Task: estimate the ML-hybrid DFT (HSE06) result for BeCN2 (P3m1).
Answer: estimated band gap Eg 3.71 eV

Q: What does ML-hybrid DFT (HSE06) give for Ga2MgO4 (P6_322)?
A: The estimated band gap Eg is 4.14 eV.

Task: estimate the ML-hybrid DFT (HSE06) result for SnGeO2F4 (P2_1/c).
Answer: estimated band gap Eg 4.10 eV

Task: estimate the ML-hybrid DFT (HSE06) result for Na2Tl2Se3S (C2/m).
Answer: estimated band gap Eg 1.05 eV

Task: estimate the ML-hybrid DFT (HSE06) result for LiSiB6 (Pmmm).
Answer: estimated band gap Eg 2.27 eV

Task: estimate the ML-hybrid DFT (HSE06) result for Ac2Ba6Te3O18 (P-1).
Answer: estimated band gap Eg 4.94 eV

Q: What does ML-hybrid DFT (HSE06) give for AlBe3AsSe3 (Pmc2_1)?
A: The estimated band gap Eg is 3.14 eV.

Task: estimate the ML-hybrid DFT (HSE06) result for V2CrLiS4 (P3m1).
Answer: estimated band gap Eg 0.97 eV

Q: What does ML-hybrid DFT (HSE06) give for PdNaKF6 (P2_1/m)?
A: The estimated band gap Eg is 4.25 eV.

Q: What does ML-hybrid DFT (HSE06) give for Cs2Ge3 (I4/mmm)?
A: The estimated band gap Eg is 1.28 eV.

Q: What does ML-hybrid DFT (HSE06) give for CsTh2(PO4)3 (C2/c)?
A: The estimated band gap Eg is 6.98 eV.

Task: estimate the ML-hybrid DFT (HSE06) result for Li10H16BrN3 (Cc).
Answer: estimated band gap Eg 5.27 eV

Q: What does ML-hybrid DFT (HSE06) give for Pb7Al2SrS11 (Cmcm)?
A: The estimated band gap Eg is 2.03 eV.

Q: What does ML-hybrid DFT (HSE06) give for Y3TeCl7 (P3m1)?
A: The estimated band gap Eg is 3.93 eV.

Task: estimate the ML-hybrid DFT (HSE06) result for ScNiEr3S7 (P6_3) (remark: 4f levels left out).
Answer: estimated band gap Eg 2.56 eV

Q: What does ML-hybrid DFT (HSE06) give for Sn2Mg6Ti3O16 (Pm)?
A: The estimated band gap Eg is 4.59 eV.

Task: estimate the ML-hybrid DFT (HSE06) result for Y5Si3N9 (Cmce).
Answer: estimated band gap Eg 3.08 eV

Task: estimate the ML-hybrid DFT (HSE06) result for AgBS2 (C2/c).
Answer: estimated band gap Eg 2.50 eV

Task: estimate the ML-hybrid DFT (HSE06) result for MnKRb2F6 (I4/m).
Answer: estimated band gap Eg 3.66 eV

Q: What does ML-hybrid DFT (HSE06) give for In5Sc3O12 (R-3)?
A: The estimated band gap Eg is 4.00 eV.

Q: What does ML-hybrid DFT (HSE06) give for BiCuYBaO5 (P4_2/mmc)?
A: The estimated band gap Eg is 1.76 eV.

Q: What does ML-hybrid DFT (HSE06) give for KSb(SO4)2 (R32)?
A: The estimated band gap Eg is 5.32 eV.

Task: estimate the ML-hybrid DFT (HSE06) result for Sn4TiGe3O12 (I-42d).
Answer: estimated band gap Eg 3.66 eV

Task: estimate the ML-hybrid DFT (HSE06) result for MnCs8As14Te4 (C2).
Answer: estimated band gap Eg 1.51 eV